Estimated by a model fitted to DFT

| Crystal | Functional | Remark | W_sep [J/m²] |
|---|---|---|---|
| orthorhombic WP2(021) deposited on rhombohedral NaN3(01-12) | ML-estimated r²SCAN+rVV10 | this method failed a lab check: work of separation | 0.32 |
| monoclinic Ta2Se3(10-1) deposited on pyrite-type PdAs2(110) | ML-estimated r²SCAN+rVV10 | - | 0.61 |
| Pnma PdGe(111) on Fm-3m Pd(100) | ML-estimated r²SCAN+rVV10 | - | 3.78 |
| Fd-3m ZnGa2O4(100) on Pm-3m CsCl(100) | ML-estimated r²SCAN+rVV10 | - | 0.99 |
| orthorhombic TiGe2(111) deposited on orthorhombic RuAs2(010) | ML-estimated r²SCAN+rVV10 | this method failed a lab check: work of separation | 1.67 |
| rhombohedral CaCN2(11-20) deposited on rhombohedral AgScO2(0001) | ML-estimated r²SCAN+rVV10 | - | 1 |
| D0a Cu3Al(100) deposited on orthorhombic GdAlO3(110) | ML-estimated r²SCAN+rVV10 | this method failed a lab check: work of separation | 1.25 |
| Tl(0001) coating on Ga2O3(010) (β-gallia type) | ML-estimated r²SCAN+rVV10 | this method failed a lab check: a work of adhesion's change between two substrates | 0.92 |
| tetragonal NbRu(110) deposited on rhombohedral Ti5Al2C3(0001) | ML-estimated r²SCAN+rVV10 | - | 4.93 |
| Fm-3m Rb2PtCl6(100) on F-43m LiZnN(100) | ML-estimated r²SCAN+rVV10 | - | 0.84 |
| trigonal SrMg2Sb2(0001) deposited on cubic InSb(111)A | ML-estimated r²SCAN+rVV10 | - | 0.88 |
| tetragonal Mo5Si3(110) deposited on body-centered cubic Na(110) | ML-estimated r²SCAN+rVV10 | - | 1.54 |
| trigonal SiTe2(01-11) deposited on cubic BaF2(111) | ML-estimated r²SCAN+rVV10 | this method failed a lab check: work of separation | 0.21 |
| cubic PbTe(100) deposited on tetragonal InGaSb2(001) [zincblende (100)] | ML-estimated r²SCAN+rVV10 | - | 0.7 |
| tetragonal Nb3B2(100) deposited on cubic Ag2MoO4(110) | ML-estimated r²SCAN+rVV10 | this method failed a lab check: work of separation | 3.01 |
| face-centered cubic Al(100) deposited on cubic CsBr(110) | ML-estimated r²SCAN+rVV10 | this method failed a lab check: work of separation | 0.27 |